Machine-learning estimates, not calculations

formula, theory, remark, W_sep [J m⁻²]
Pm-3m TmTl(110) on a Cmcm ScSi(010) substrate, ML-estimated r2SCAN+rVV10, -, 1.84
CuPd(110) deposited on CaO(110), ML-estimated r2SCAN+rVV10, this method failed a lab check: a work of adhesion's change between two substrates, 1.67